Surrogate-model predictions

| formula | method | remark | work of separation [J/m²] |
|---|---|---|---|
| monoclinic SrGa4O7(100) grown on orthorhombic RuAs2(010) | estimated r2SCAN+rVV10 | - | 1.58 |
| Pm-3m TiRe(100) on Pm-3m TbHg(110) | estimated r2SCAN+rVV10 | - | 3.39 |
| hexagonal AlB2(0001) grown on cubic AlAs(111)B | estimated r2SCAN+rVV10 | this method failed a lab check: work of separation | 1.41 |
| cubic LaNi2(100) grown on monoclinic HfZrO4(001) [ferroelectric hafnia (100)] | estimated r2SCAN+rVV10 | this method failed a lab check: work of separation | 2.13 |
| cubic TaIr3(111) grown on TaN(10-10) [P-6m2] | estimated r2SCAN+rVV10 | - | 3.13 |
| hexagonal NiSb(10-11) grown on fcc Cu(111) | estimated r2SCAN+rVV10 | - | 2.47 |
| orthorhombic Ta5B6(010) grown on cubic BaNbO3(100) | estimated r2SCAN+rVV10 | - | 2.46 |
| β-Ta2N(10-10) grown on cubic MgAu(100) | estimated r2SCAN+rVV10 | - | 2.75 |
| I41/amd MoB(001) on Pbam Y4C5(010) | estimated r2SCAN+rVV10 | - | 3.1 |
| orthorhombic GeSe(100) grown on half-Heusler HoNiSb(110) | estimated r2SCAN+rVV10 | - | 1.05 |
| CuAu-type NbIr(100) grown on orthorhombic Pd2B(101) | estimated r2SCAN+rVV10 | - | 4.38 |
| C15 PrPt2(110) grown on tetragonal SnO(001) | estimated r2SCAN+rVV10 | this method failed a lab check: work of separation | 1.3 |
| L12 ScRh3(110) grown on monoclinic Al2O3(100) | estimated r2SCAN+rVV10 | this method failed a lab check: work of separation | 1.22 |
| B2 NdCd(110) grown on palmierite-type Sr3V2O8(01-12) | estimated r2SCAN+rVV10 | this method failed a lab check: work of separation | 1.54 |
| tetragonal BaS3(100) grown on tetragonal SrMoO4(101) | estimated r2SCAN+rVV10 | - | 0.54 |
| hexagonal close-packed Os(0001) grown on cubic YSb(100) | estimated r2SCAN+rVV10 | - | 2.54 |
| hexagonal Zr(0001) grown on monoclinic Pt3Si(10-1) | estimated r2SCAN+rVV10 | - | 4.95 |
| P63/mmc Re(10-11) on Fm-3m BaTe(100) | estimated r2SCAN+rVV10 | this method failed a lab check: work of separation | 1.41 |
| CuPd(110) on ZrSiO4(101) (zircon structure) | estimated r2SCAN+rVV10 | this method failed a lab check: a work of adhesion's change between two substrates | 1.3 |
| Fm-3m ZrN(100) on P6/mmm NbAu2(10-10) | estimated r2SCAN+rVV10 | - | 2.68 |
| hexagonal MoP(0001) grown on α-Ga(100) | estimated r2SCAN+rVV10 | - | 4.03 |
| hexagonal Hf(10-11) grown on D019 Ti3Al(20-21) | estimated r2SCAN+rVV10 | - | 4.02 |
| hexagonal Re(0001) grown on orthorhombic K2SO4(001) | estimated r2SCAN+rVV10 | this method failed a lab check: work of separation | 0.51 |
| In(101)–ZrSi(210) (FeB structure) interface | estimated r2SCAN+rVV10 | this method has passed no lab check, and failed one on pairs that react | 1.67 |